# ML estimates for possibly hypothetical materials

B30C35Si35 glass (2.818 g/cm3) by ML-r²SCAN+rVV10 (remark: a learned potential made the glass) -> formation energy 0.21 eV per atom
N41Si59 glass (2.416 g/cm3) by ML-r²SCAN+rVV10 (remark: a learned potential made the glass) -> formation energy -0.61 eV per atom